Crystal, Symmetry, Case, Method, Remark, Acceptor ionization energy (0/-) [eV]
Sc2O3, C2/m, V on Sc's site, ML-r2SCAN with HSE06 band edges, further charges may be stable, 4.09
monoclinic BiIn7N8, No. 8, N_{In} center, ML-HSE06 hybrid DFT, further charges may be stable, 1.08
cubic Ca3GeS, No. 221, Ir_{Ca} center, ML-HSE06 hybrid DFT, further charges may be stable, 0.16
Ge3N4, I-42m, Te on Ge's site, ML-r2SCAN with HSE06 band edges, further charges may be stable, 3.01
rhombohedral calcium cyanamide, No. 166, Li_{Ca} center, ML-DD-RSH-CAM, further charges may be stable, 1.30
tetragonal Be2GeSiP4, No. 82, O_{P} center, ML-r2SCAN with HSE06 band edges, further charges may be stable, 1.18
Ru₃SnSe₈, "P2, monoclinic", dysprosium-for-ruthenium substitution, ML-DD-RSH-CAM, further charges may be stable; 4f levels left out, 0.25
monoclinic Lu3AgBi4S11, No. 5, Ag_{Bi} center, ML-r2SCAN with HSE06 band edges, further charges may be stable, 0.12